Estimates for ideal, clean interfaces

* orthorhombic IrSi(011)/rhombohedral Bi2Te2S(0001) interface: ML-estimated r2SCAN+rVV10 (remark: this method failed a lab check: work of separation) ideal work of separation (W_sep) 0.6 J m-2